Predictions of a model fitted to DFT for known or invented materials (not simulated directly):

Pbcn Mo2C (010) on Pca21 ZrO2 (100) | ML-r²SCAN+rVV10 with HSE06 band edges (remark: this method failed a lab check) | Schottky barrier height for electrons 1.51 eV
Fm-3m YH2(111) on P63/mmc Ti2AlN(0001) | ML-r²SCAN+rVV10 (remark: this method failed a lab check) | interfacial work of separation 2.57 J/m²
La2Ni3AgSb4 (space group P-4m2) | ML-DFT (r2SCAN) | Drude plasma frequency 3.21 eV
Cu6TaNbSe8 (space group F-43m), Se vacancy defect | ML-r²SCAN with HSE06 band edges (remark: further charges may be stable) | (1−/0) acceptor level above the valence band 2.11 eV
a-Si0.66Al0.3B0.04O1.83 | ML-r²SCAN+rVV10 (remark: a learned potential made the glass) | formation energy -2.99 eV atom⁻¹
a-NaZnAlZrOxNy (Na:Zn:Al:Zr = 36:27:20:17, O:N = 89:11) | ML-DFT (r2SCAN) (remark: a learned potential made the glass) | zero-frequency dielectric constant 11.6
β-(AlxGa1−x)2O3 (x = 0.125)/β-(InxGa1−x)2O3 (x = 0.25) heterojunction on β-Al0.25In0.25Ga1.5O3(010) | an ML model of a dielectric-dependent hybrid with spin–orbit coupling (remark: this method failed a lab check) | Ec(β-In0.5Ga1.5O3) - Ec(β-Al0.25Ga1.75O3) -0.67 eV
R-3 La4Ti3O12 (0001)/Amm2 KNbO3 (010) stack | ML-r²SCAN+rVV10 with HSE06 band edges | Ev(La4Ti3O12) - Ev(KNbO3) 0.99 eV
LaAuBi2 (space group P4/nmm), (112) slab | ML-r²SCAN+rVV10 | work function φ 3.98 eV
Ag2HgGeS4 (space group P-31m), neutral S vacancy defect, S-rich | ML-r²SCAN+rVV10 | defect formation enthalpy ΔHf 1.28 eV
R-3c RhF3 (01-12)/Fm-3m ZrO2 (110) stack | ML-r²SCAN+rVV10 with HSE06 band edges | Ev(RhF3) - Ev(ZrO2) -0.57 eV
gamma′-Pt3Al | ML-DFT (r2SCAN) | bulk resistivity at room temperature 22.5 micro-ohm cm